Learned estimates of DFT results (not simulated directly)

ML-r²SCAN+rVV10 predicts that Mg2I3Br (Pmm2) has a hole eff. mass of 1.11 m_e.
ML-r2SCAN meta-GGA gives Mg4Te3Se (P-6m2) a hole eff. mass of 0.75 m_e.
ML-r²SCAN+rVV10 gives Pu2NpTl5Br6Cl12 (I-4) a hole eff. mass of 5.8 m_e.
ML-r²SCAN+rVV10 predicts that K3SrCa2InBr12 (P-1) has a hole eff. mass of 8.8 m_e.
ML-r²SCAN+rVV10 gives YBrF2 (P-1) a hole eff. mass of 1.94 m_e.
ML-r2SCAN meta-GGA gives K2ThMo3S15 (P31m) a hole eff. mass of 7.1 m_e.
ML-r²SCAN+U gives MnCoGeO4 (P4122) a hole eff. mass of 6.3 m_e.
ML-r²SCAN+rVV10 predicts that C10H12F2O2As (P2_1) has a hole eff. mass of 8.4 m_e.
ML-r2SCAN meta-GGA gives NiYS2 (Pnma) a hole eff. mass of 2.17 m_e.
ML-r²SCAN+rVV10 gives C16H10INO4 (P-1) a hole eff. mass of 7.7 m_e.
ML-r²SCAN+rVV10 gives BiSbTe3 (C2/m) a hole eff. mass of 0.266 m_e.
ML-r2SCAN meta-GGA gives Rb2H2P2O7 (C2/c) a hole eff. mass of 19.4 m_e.